Machine-learning estimates, not calculations

surrogate HSE06 run on beta-Ga2O3 (space group C2/m), single C interstitial paired with the F-on-O substitution at nearest-neighbour distance finished: binding energy (positive if they attract) (Fermi level at the host's own trapped hole's level) = -0.73 eV